# Approximate values from a learned model (not simulated directly)

ML-DFT (r2SCAN) gives a Ti2Cu3/aluminum nitride (0001) stack an interface energy of 1.8 J/m². ML-DFT (r2SCAN) gives a ZrNi/silicon(001) stack, with Be segregated at the interface an interface energy of -0.1 J/m². ML-DFT (r2SCAN) gives MgPd on Si(111), with segregated Sb an interface energy of 0.5 J/m². ML-DFT (r2SCAN) gives a nickel/cadmium selenide (0001) stack an interface energy of 1.2 J/m². ML-DFT (r2SCAN) gives a niobium nitride/3C-SiC(110) stack an interface energy of 0.8 J/m². ML-DFT (r2SCAN) predicts that an Ag3Sn/AlGaN2(0001) stack has an interface energy of 1.3 J/m². ML-DFT (r2SCAN) predicts that TiGe2 on ZnTe(001) has an interface energy of 1.0 J/m². ML-DFT (r2SCAN) predicts that a hafnium digermanide/gallium phosphide (110) stack has an interface energy of 0.6 J/m².